Estimated by a model fitted to DFT

rhombohedral YOF in R-3m, #166, Hf_i migration, neutral
functional: ML-estimated DFT (r2SCAN)
migration barrier: 1.66 eV

monoclinic HfO2 in P21/c, #14, Cu-F pair (Cu_i–F_i)
functional: ML-hybrid DFT (HSE06)
remark: shallow levels aren't counted
(+2/+1) charge transition level above the VBM: 0.99 eV

4H-SiC in P63mc, #186, Cl-S pair (Cl_C–S_Si)
functional: ML-estimated hybrid DFT (HSE06)
complex binding energy (energy released on pairing) for Fermi level at the conduction band minimum: 2.12 eV

ZnO, Cl-Fe pair (Cl_O–Fe_i)
functional: ML-predicted hybrid DFT (HSE06)
complex binding energy (energy released on pairing) for Fermi level in the middle of the gap: -0.7 eV

GeO2 in P3121, Cr migration by the interstitial mechanism, α-quartz, charge +1
functional: ML-predicted hybrid DFT (HSE06)
migration barrier: 0.3 eV

sinoite (Si2N2O), P-Zn pair (P_O–Zn_Si)
functional: ML-predicted hybrid DFT (HSE06)
remark: shallow levels aren't counted
(+2/+1) charge transition level above the VBM: 1.35 eV

HfZrO4 in Pc, #7, Ga-Li pair (Ga_Zr–Li_Hf), alloy in an ordered configuration
functional: ML-hybrid DFT (HSE06)
remark: shallow levels aren't counted
(−1/−2) charge transition level above the VBM: 1.49 eV

theta-Al2O3, F-Be pair (F_O–Be_i)
functional: ML-predicted hybrid DFT (HSE06)
complex binding energy (energy released on pairing) for (F_O-Be_i)^{+1} formed from F_O^{+1} + Be_i^{0}: 0.65 eV

GaN, Mn atom occupying a Ga lattice site paired with a vanadium interstitial
functional: surrogate hybrid DFT (HSE06)
remark: shallow levels aren't counted
(+3/+2) charge transition level below the CBM: 2.92 eV

MgO, Hf-vacancy pair (Hf_Mg–Va_Mg)
functional: ML-hybrid DFT (HSE06)
complex binding energy (energy released on pairing) for (Hf_Mg-Va_Mg)^{-1} formed from Hf_Mg^{+1} + Va_Mg^{-2}: 1.17 eV

cubic Y2O3 in Ia-3, #206, Li-O pair (Li_Y–O_i)
functional: ML-estimated hybrid DFT (HSE06)
complex binding energy (energy released on pairing) for (Li_Y-O_i)^{+1} formed from Li_Y^{0} + O_i^{+1}: 1.69 eV

wurtzite AlN in P63mc, Te on N's site next to interstitial N
functional: estimated hybrid DFT (HSE06)
remark: shallow levels aren't counted
(+3/+2) charge transition level below the CBM: 4.99 eV

zinc-blende GaAs in F-43m, Be on Ga's site next to Cl on As's site
functional: ML-predicted hybrid DFT (HSE06)
complex binding energy (energy released on pairing) for (Be_Ga-Cl_As)^{-1} formed from Be_Ga^{-1} + Cl_As^{0}: 0.49 eV

diamond (C), N-Be pair (N_C–Be_i)
functional: ML-predicted hybrid DFT (HSE06)
complex binding energy (energy released on pairing) for neutral defects: 2.61 eV

InGaZnO4 in P2/m, #10, Sr-vacancy pair (Sr_Ga–Va_Zn), alloy in an ordered configuration
functional: ML-hybrid DFT (HSE06)
remark: shallow levels aren't counted
(−2/−3) charge transition level above the VBM: 1.86 eV

β-Si3N4 in P63/m, #176, Ca-Sn pair (Ca_Si–Sn_Si)
functional: estimated hybrid DFT (HSE06)
complex binding energy (energy released on pairing) for Fermi level at the conduction band minimum: -3.06 eV

β-Ga2O3, Sr-vacancy pair (Sr_Ga–Va_Ga)
functional: surrogate hybrid DFT (HSE06)
remark: shallow levels aren't counted
(0/−1) charge transition level above the VBM: 1.79 eV

Si, S-Co pair (S_Si–Co_i)
functional: estimated hybrid DFT (HSE06)
complex binding energy (energy released on pairing) for neutral defects: 0.98 eV

rhombohedral LiTaO3 in R3c, #161, Nb_i migration, +5 charge state
functional: ML-estimated DFT (r2SCAN)
migration barrier: 3.97 eV

molybdenite (MoS2) in P63/mmc, #194, Cl-F pair (Cl_S–F_S)
functional: ML-estimated hybrid DFT (HSE06)
remark: shallow levels aren't counted
(+2/+1) charge transition level below the CBM: 1.22 eV

monoclinic ZrO2 in P21/c, W on Zr's site next to interstitial H
functional: surrogate hybrid DFT (HSE06)
complex binding energy (energy released on pairing) for (W_Zr-H_i)^{-1} formed from W_Zr^{0} + H_i^{-1}: 0.2 eV

quartz (SiO2) in P3221, #154, S-Se pair (S_O–Se_O)
functional: estimated hybrid DFT (HSE06)
complex binding energy (energy released on pairing) for (S_O-Se_O)^{+2} formed from S_O^{+1} + Se_O^{+1}: 0.76 eV

2H-WSe2, As-vacancy pair (As_Se–Va_W)
functional: ML-hybrid DFT (HSE06)
complex binding energy (energy released on pairing) for (As_Se-Va_W)^{+1} formed from As_Se^{0} + Va_W^{0} + h⁺: 0.84 eV

bixbyite In2O3 in Ia-3, Li on In's site next to W on In's site
functional: ML-estimated hybrid DFT (HSE06)
complex binding energy (energy released on pairing) for neutral defects: 5.54 eV